Pb (001)/Sn-terminated SrSnO<sub>3</sub> (010) (orthorhombic perovskite structure) by ML-r²SCAN+rVV10 (remark: this method failed a lab check) → work of separation (WoS) 0.84 J/m²
PtCu<sub>2</sub>TeO<sub>6</sub> (I2<sub>1</sub>2<sub>1</sub>2<sub>1</sub>) by ML-r²SCAN+U → E<sub>f</sub> -0.84 eV atom⁻¹
Cu<sub>5</sub>Si<sub>4</sub>MoAu (Cmm2) by ML-DFT-r2SCAN → E<sub>f</sub> -0.06 eV atom⁻¹
Mo (110)/PbWO<sub>4</sub> (101) (scheelite structure) by ML-r²SCAN+rVV10 (remark: this method failed a lab check) → work of separation (WoS) 1.06 J/m²
R-3m RbLuSe2(0001) on Pn-3m SiC2N4(111) by ML-r²SCAN+rVV10 (remark: this method failed a lab check) → work of interfacial separation 0.67 J/m²
Zr<sub>2</sub>Hf<sub>3</sub>B<sub>8</sub>N (P-6m2) by ML-DFT-r2SCAN → intrinsic resistivity at 300 K 10.0 uOhm cm
Zr<sub>2</sub>InTe<sub>4</sub> (Fd-3m), (311)-oriented surface by ML-DFT-r2SCAN → specific surface energy 0.35 J/m²
amorphous Te51Pb49 oxide by ML-r²SCAN+rVV10 (remark: a learned potential made the glass) → energy of formation from the elements -1.18 eV atom⁻¹
β-Al<sub>x</sub>In<sub>1−x</sub>GaO<sub>3</sub> (x = 0.75)/β-(In<sub>x</sub>Ga<sub>1−x</sub>)<sub>2</sub>O<sub>3</sub> (x = 0.25) interface, coherently strained to (001)-oriented β-Al<sub>0.5</sub>In<sub>0.5</sub>GaO<sub>3</sub> by an ML model of a dielectric-dependent hybrid+SOC (remark: this method failed a lab check) → E<sub>v</sub>(β-Al<sub>0.75</sub>In<sub>0.25</sub>GaO<sub>3</sub>) - E<sub>v</sub>(β-In<sub>0.5</sub>Ga<sub>1.5</sub>O<sub>3</sub>) -0.06 eV
Pd (111)/LaInO<sub>3</sub> (010) (orthorhombic perovskite structure) by ML-r²SCAN+rVV10 with HSE06 band edges → n-SBH 2.51 eV
Zn<sub>4</sub>CuPtLa<sub>2</sub> (Amm2) by ML-DFT-r2SCAN → intrinsic resistivity at 300 K 54 uOhm cm
Fe<sub>5</sub>Al<sub>4</sub>LaO<sub>15</sub> (P1) by ML-HSE06, on the structure from r²SCAN+U → ε<sub>∞</sub> 4.53
Na<sub>2</sub>GeN<sub>2</sub> (C2/m), (001)-oriented surface, from the bulk band edges by ML-DFT-r2SCAN → E<sub>vac</sub> − E<sub>VBM</sub> 2.88 eV
HfCd2In2Cu2P6 (Cm), (010) surface by ML-DFT-r2SCAN → E<sub>vac</sub> − E<sub>F</sub> 4.84 eV
Mo<sub>2</sub>Sc<sub>17</sub>Y<sub>17</sub>N<sub>18</sub> (Fm-3m) by ML-DFT-r2SCAN → incompressibility 113 GPa
monolayer WSi2N4 on PtTe2 by ML-r²SCAN+rVV10 with HSE06 band edges (remark: this method failed a lab check) → n-SBH 1.36 eV